amorphous Ge53Sb10Te16Se21 / ML-r²SCAN+rVV10 (remark: a learned potential made the glass) / formation energy per atom: 0.0 eV/atom
V2GeRh (space group I4/mmm, tetragonal) / ML-DFT (r2SCAN) / electron-phonon resistivity at 300 K: 30 micro-ohm cm
Hf (space group I41/amd), dilute Mg solute / ML-DFT (r2SCAN) / solution energy relative to the elemental solute: 0.4 eV
O-terminated diamond(110)–ZrAg interface / ML-DFT (r2SCAN) / interfacial energy σ: -4.0 J m⁻²
ScGeSe (space group P4/nmm) / ML-DFT (r2SCAN) / plasma frequency ωp: 5.4 eV
In0.5625Al0.3125Ga0.125As–AlP heterointerface, coherently strained to (001)-oriented Si0.0625Ge0.9375 / ML-HSE06+SOC (remark: this method failed a lab check) / valence band offset Ev(In0.5625Al0.3125Ga0.125As) − Ev(AlP): 0.9 eV
Ni2B on GaN(10-10) / ML-r²SCAN with HSE06 band edges (remark: this method failed a lab check) / n-type barrier height: 0.9 eV
BaBiSe3 (space group C2/c), As on Se's site, in the growth that favours it most / ML-r²SCAN+rVV10 with HSE06 band edges (remark: further charges may be stable) / E_form (EF at midgap): 1.1 eV
Al10NbLa6O25 (space group Cm, monoclinic) / an ML model of an optimally tuned hybrid with spin-orbit coupling / estimated Eg: 2.6 eV
AlK3F6 (space group P21/c, monoclinic), F(i) center / ML-hybrid DFT (HSE06) (remark: further charges may be stable) / (+/0) level relative to the valence band maximum: 0.7 eV
Mg2CdTe3 (space group P43212), Cd on Te's site / ML-r²SCAN+rVV10 with HSE06 band edges (remark: further charges may be stable) / (+/0) level relative to the valence band maximum: 1.4 eV
Sb (space group I4/mmm, tetragonal), Ba at infinite dilution / ML-DFT (r2SCAN) / solution energy relative to the elemental solute: -1.7 eV
P3Si3O8 (space group C2/m, monoclinic) / ML-r²SCAN+U / modulus of rigidity: 21 GPa
glassy Al0.54Ta0.33Ti0.13Ox / ML-r²SCAN+rVV10 (remark: a learned potential made the glass) / formation energy per atom: -3.2 eV/atom
V2Ba3Se3S4 (space group P63, hexagonal) / ML-r²SCAN+rVV10 / effective hole mass: 2.2 m_0
Ia-3 Dy2O3(110) grown on P-31m CaSb2O6(10-12) / ML-r²SCAN+rVV10 with HSE06 band edges (remark: 4f levels left out) / valence band offset Ev(Dy2O3) − Ev(CaSb2O6): 1.0 eV